Estimated by a model fitted to DFT

bulk 2H-MoS2, interstitial Co atom and Co at an interstitial site on neighbouring sites
functional: ML-HSE06
remark: shallow levels aren't counted
transition level above valence band (+2/+1): 0.79 eV